At the ML-r²SCAN level, a single Sb ↔ Sm site swap in tetragonal LiSbSmZn (P4mm) (charge: 0) shows a formation energy of a pair of neighbouring anti-site defects of 4.13 eV.
According to ML-r²SCAN, Mg and Ir on each other's sites in LaMgIr4 (F-43m) (charge: 0) has a formation energy of a pair of neighbouring anti-site defects of 1.35 eV.